| Crystal | Space group | Method | Predicted bandgap [eV] |
|---|---|---|---|
| ScHf4VGe4 | Pm, no. 6 | ML-r2SCAN | 0.00 |
| ZnSiAs2 (zinc silicon diarsenide) | R3, no. 146 | ML-r2SCANh | 1.76 |
| KPuF6 | R-3, no. 148 | ML-r2SCAN | 1.62 |
| Cd2RhPdZn | I-4, no. 82 | ML-r2SCAN | 0.00 |